Machine-learning estimates, not calculations

We ran ML-predicted r2SCAN+rVV10 on cubic ScPt(110)/ZrSi2-type HfGe2(010) and found that its interface separation energy is 2.63 J/m2. We ran ML-predicted r2SCAN+rVV10 on cubic CaTe(100)/β-SiB3(100) and found that its interface separation energy is 1.27 J/m2. When cubic Rb2PbCl6(111)/tetragonal MgSiAs2(100) is calculated with ML-predicted r2SCAN+rVV10, the interface separation energy is 1.54 J/m2. We ran ML-predicted r2SCAN+rVV10 on hexagonal SrAg5(0001)/rhombohedral InF3(01-12) (remark: this method failed a lab check: work of separation) and found that its interface separation energy is 1.8 J/m2. We ran ML-predicted r2SCAN+rVV10 on orthorhombic YSi(001)/fcc Ni(111) and found that its interface separation energy is 3.18 J/m2. We ran ML-predicted r2SCAN+rVV10 on monoclinic Pd7Se2(100)/hexagonal ZnO(10-10) (remark: this method failed a lab check: work of separation) and found that its interface separation energy is 1.38 J/m2. When trigonal Te(10-10)/rhombohedral RbDyS2(10-14) is calculated with ML-predicted r2SCAN+rVV10, the interface separation energy is 0.42 J/m2. We ran ML-predicted r2SCAN+rVV10 on rhombohedral AgScO2(0001)/orthorhombic CaZrO3(100) and found that its interface separation energy is 0.94 J/m2. When tetragonal MoO2(101)/fcc Al(110) is calculated with ML-predicted r2SCAN+rVV10, the interface separation energy is 2.33 J/m2. We ran ML-predicted r2SCAN+rVV10 on trigonal HfS2(0001)/rhombohedral RbSmSe2(10-14) and found that its interface separation energy is 0.35 J/m2. When Fm-3m Pt(110) on Pm-3m ZrRh3(110) is calculated with ML-predicted r2SCAN+rVV10, the interface separation energy is 5.96 J/m2. We ran ML-predicted r2SCAN+rVV10 on hexagonal C(0001)/hexagonal AuSn(0001) and found that its interface separation energy is 0.44 J/m2.